Machine-learning estimates, not calculations

Pd(001) on AlPO4(10−12) (berlinite structure); ML-estimated r2SCAN+rVV10 (remark: this method failed a lab check: a work of adhesion's change between two substrates); separation work 0.8 J/m^2